Surrogate-model predictions

RbF (100) (Fm-3m) covered by BaHfN2 (001) (P4/nmm); ML-estimated r²SCAN+rVV10; separation work 0.8 J/m^2
Pd (111)/Ca-terminated CaSnO3 (010) interface; ML-estimated r²SCAN+rVV10 (remark: this method failed a lab check: a work of adhesion's change between two substrates); ideal work of separation (W_sep) 1.2 J/m^2
BaMoO4 (112) (I4_1/a) covered by Li (100) (Im-3m); ML-estimated r²SCAN+rVV10 (remark: this method failed a lab check: work of separation); separation work 1.2 J/m^2
CuAlO2 (11-20) (R-3m) covered by HfB2 (0001) (P6/mmm); ML-estimated r²SCAN+rVV10 (remark: this method failed a lab check: work of separation); separation work 2.4 J/m^2
VB (010) (Cmcm) covered by Fe (110) (Im-3m); ML-estimated r²SCAN+rVV10; separation work 6.1 J/m^2
Co (0001) (P6_3/mmc) covered by ZrTe (11-20) (P-6m2); ML-estimated r²SCAN+rVV10; separation work 2.6 J/m^2
Ta(110) on Sr-ended SrMoO3(001) (cubic perovskite structure); ML-estimated r²SCAN+rVV10 (remark: this method has passed no lab check, and failed one on pairs that react); ideal work of separation (W_sep) 1.7 J/m^2
Na (100) (Im-3m) covered by Sr (10-11) (P6_3/mmc); ML-estimated r²SCAN+rVV10; separation work 0.6 J/m^2
BiCuS2 (001) (Pnma) covered by Pd (111) (Fm-3m); ML-estimated r²SCAN+rVV10 (remark: this method failed a lab check: work of separation); separation work 1.7 J/m^2
Li2Te (110) (Fm-3m) covered by Na2PtO2 (001) (Immm); ML-estimated r²SCAN+rVV10; separation work 0.9 J/m^2
P-3m1 SnS2(0001) on 6H SiC(0001)A; ML-estimated r²SCAN+rVV10; separation work 1 J/m^2
Cu2ZnGeTe4 (001) (I-4) covered by Zr5Al3C (10-10) (P6_3/mcm); ML-estimated r²SCAN+rVV10 (remark: this method failed a lab check: work of separation); separation work 2.3 J/m^2
BPO4 (100) (I-4) covered by LiPb (10-11) (R-3m); ML-estimated r²SCAN+rVV10 (remark: this method failed a lab check: work of separation); separation work 0.9 J/m^2
ZrSi (010) (Cmcm) covered by Ti3SiC2 (0001) (P6_3/mmc); ML-estimated r²SCAN+rVV10; separation work 4.2 J/m^2
ZrTe3 (10-1) (P2_1/m) covered by Bi (0001) (R-3m); ML-estimated r²SCAN+rVV10; separation work 0.4 J/m^2
Sr2NI (10-14) (R-3m) covered by TaB2 (10-11) (P6/mmm); ML-estimated r²SCAN+rVV10 (remark: this method failed a lab check: work of separation); separation work 0.9 J/m^2
B13C2 (01-12) (R-3m) covered by PrHg (100) (Pm-3m); ML-estimated r²SCAN+rVV10; separation work 4 J/m^2
ErMg (110) (Pm-3m) covered by Li (110) (Im-3m); ML-estimated r²SCAN+rVV10; separation work 1.4 J/m^2
Nb2B3 (010) (Cmcm) covered by SiTe2 (10-10) (P-3m1); ML-estimated r²SCAN+rVV10; separation work 2.9 J/m^2
ScSb (100) (Fm-3m) covered by YGe3 (010) (Cmcm); ML-estimated r²SCAN+rVV10; separation work 1.5 J/m^2
Ni (001)/VSi-terminated V3Si (001) interface; ML-estimated r²SCAN+rVV10 (remark: this method has passed no lab check, and failed one on pairs that react); ideal work of separation (W_sep) 4.9 J/m^2
Ag2O (110) (Pn-3m) covered by Ir (111) (Fm-3m); ML-estimated r²SCAN+rVV10 (remark: this method failed a lab check: work of separation); separation work 2.4 J/m^2
Fm-3m TiC(100) on R-3m NaHF2(11-20); ML-estimated r²SCAN+rVV10 (remark: this method failed a lab check: work of separation); separation work 0.7 J/m^2
YPt3 (100) (Pm-3m) covered by Pd13Te3 (100) (Fd-3m); ML-estimated r²SCAN+rVV10; separation work 3.2 J/m^2